{"formula": "HfNbO6Sc", "sg": "P-31c", "xc": "ML-DFT (r2SCAN)", "mean electron effective mass [electron masses]": 2.3}
{"formula": "a-Co-B-P (30 at.% B and 14 at.% P, balance Co)", "xc": "ML-DFT (r2SCAN)", "remark": "a learned potential made the glass", "density [g/cm³]": 7.3}